Rough figures, taken from calculations and perturbed at random

F$_{\mathrm{i}}$–Sn$_{\mathrm{Ge}}$ in diamond-cubic Ge (Fd$\bar{3}$m) was studied in approximate DFT-HSE06, where its transition level above valence band (+1/-1) equals 0.23 eV.
Within approximate DFT-HSE06, Ti$_{\mathrm{Al}}$–Mg$_{\mathrm{Al}}$ in sapphire (Al$_2$O$_3$) is found to have a transition level above valence band (+1/0) of -0.02 eV.
Within approximate DFT-HSE06, V$_{\mathrm{N}}$–Ga$_{\mathrm{Al}}$ in wurtzite AlN is found to have a transition level above valence band (-1/-2) of 5.49 eV.
B$_{\mathrm{C}}$ in 3C-SiC was studied in approximate DFT-HSE06, where its transition level above valence band (0/-1) equals 0.71 eV.
O$_{\mathrm{P}}$–N$_{\mathrm{P}}$ in zinc-blende GaP (F$\bar{4}$3m) was studied in approximate DFT-HSE06, where its transition level above valence band (+1/0) equals 0.8 eV.
Si$_{\mathrm{i}}$–Bi$_{\mathrm{Si}}$ in Si-I was studied in approximate DFT-HSE06, where its transition level above valence band (+1/0) equals 0.54 eV.
Within approximate DFT-HSE06, V$_{\mathrm{Ga}}$–Sn$_{\mathrm{Ga}}$ in cubic GaAs (remark: Sn_Ga–v_Ga can rearrange into a lower defect) is found to have a transition level above valence band (-1/-2) of 0.74 eV.
Ta on Hf's site next to Y on Hf's site in monoclinic HfO2 (P21/c) was studied in approximate DFT-HSE06, where its transition level above valence band (-1/-2) equals 4.95 eV.
Within approximate DFT-HSE06, C on N's site next to C on N's site in h-BN (P63/mmc) is found to have a transition level above valence band (-1/-2) of 3.79 eV.
Within approximate DFT-HSE06, V$_{\mathrm{Ga}}$–S$_{\mathrm{O}}$ in beta-Ga$_2$O$_3$ (remark: S_O–v_Ga(+5) may not be converged; S_O–v_Ga(+3) can rearrange into a lower defect; S_O–v_Ga can rearrange into a lower defect) is found to have a transition level above valence band (+5/+3) of 1.6 eV.
A vacancy of O next to a vacancy of O in HfZrO4 (Pc) (an ordered alloy) was studied in approximate DFT-HSE06, where its transition level above valence band (-2/-4) equals 4.98 eV.
Within approximate DFT-HSE06, F$_{\mathrm{O}}$–F$_{\mathrm{O}}$ in cubic Sc$_2$O$_3$ (Ia$\bar{3}$) is found to have a transition level above valence band (+2/0) of 5.1 eV.
N on O's site next to N on O's site in ZrSiO4 (I41/amd) was studied in approximate DFT-HSE06 (remark: N_O–N_O(+4) may not be converged; the host may rearrange around N_O–N_O(+3); the host may rearrange around N_O–N_O(+4)), where its transition level above valence band (+4/+3) equals 1.47 eV.
A vacancy of Si next to interstitial H in alpha-quartz SiO2 (P3221) was studied in approximate DFT-HSE06 (remark: v_Si–H_i(-3) may not be converged), where its transition level above valence band (-2/-3) equals 4.56 eV.
Within approximate DFT-HSE06, Si$_{\mathrm{La}}$–Al$_{\mathrm{La}}$ in A-La$_2$O$_3$ is found to have a transition level above valence band (+1/-1) of 4.44 eV.
B on C's site next to S on C's site in C (Fd-3m) was studied in approximate DFT-HSE06, where its transition level above valence band (+1/0) equals 3.26 eV.
Within approximate DFT-HSE06, C on P's site next to Mg on In's site in zinc-blende InP (F-43m) (remark: the host may rearrange around C_P–Mg_In(+2)) is found to have a transition level above valence band (+2/-1) of 0.06 eV.
N on O's site next to Na on Mg's site in MgO (Fm-3m) was studied in approximate DFT-HSE06, where its transition level above valence band (0/-1) equals 1.92 eV.
Ge$_{\mathrm{Ga}}$–Fe$_{\mathrm{Ga}}$ in α-GaN was studied in approximate DFT-HSE06, where its transition level above valence band (+1/0) equals 2.6 eV.
F on O's site next to a vacancy of Al in rhombohedral LaAlO3 (R-3c) was studied in approximate DFT-HSE06 (remark: the host may rearrange around F_O–v_Al(+2); the host may rearrange around F_O–v_Al(+1)), where its transition level above valence band (+2/+1) equals 0.28 eV.
Zr on In's site next to a vacancy of In in bixbyite In2O3 (Ia-3) was studied in approximate DFT-HSE06 (remark: the host may rearrange around Zr_In–v_In(+1)), where its transition level above valence band (+1/-2) equals 1.51 eV.
Within approximate DFT-HSE06, Al on Ti's site in anatase TiO2 (I41/amd) (remark: the host may rearrange around Al_Ti(+1)) is found to have a transition level above valence band (+1/0) of 0.87 eV.
C on Si's site in β-Si3N4 (P63/m) was studied in approximate DFT-HSE06, where its transition level above valence band (0/-2) equals 3.86 eV.
C$_{\mathrm{O}}$–C$_{\mathrm{O}}$ in monoclinic ZrO$_2$ was studied in approximate DFT-HSE06 (remark: a level of C_O–C_O may be missing), where its transition level above valence band (0/-2) equals 4.33 eV.
A vacancy of W next to interstitial H in 2H-WSe2 (P63/mmc) was studied in approximate DFT-HSE06 (remark: at or just beyond a band edge in HSE06), where its transition level above valence band (-2/-3) equals 1.42 eV.
Within approximate DFT-HSE06, V$_{\mathrm{O}}$ in ceria (CeO$_2$) (remark: a lower state of v_O(+1) may be missing) is found to have a transition level above valence band (+2/+1) of 2.82 eV.
Within approximate DFT-HSE06, a vacancy of Zn next to a vacancy of Zn in zinc-blende ZnSe (F-43m) (remark: v_Zn–v_Zn can rearrange into a lower defect) is found to have a transition level above valence band (-2/-3) of 1.68 eV.